# Properties predicted by machine learning for real and hypothetical materials (not first-principles results)

Nd and Ca on each other's sites in CaNdMg3Ga4Pd (Fmmm) (charge: 0) was studied in ML-r2SCAN, where its formation energy of a close antisite pair equals 0.13 eV.

Within ML-HSE06 with spin-orbit coupling where it matters, averaged at 300 K, over all directions, Ra4P2O (Cmce) is found to have a direction-averaged hole mass from HSE06 of 0.81 mₑ.